Calculated results with some random noise added

{"formula": "wurtzite AlN", "case": "complex formed by Ga substituting for Al and Zn substituting for Al (GaAl–ZnAl)", "xc": "approximate HSE06", "binding energy (positive if they attract) (between neutral defects) [eV]": -0.04}